Learned estimates of DFT results for known or invented materials

We ran ML-r2SCAN and r2SCAN+rVV10 on sodium yttrium sulfide [R-3m, rhombohedral] and found that its optical permittivity ε_opt is 4.8.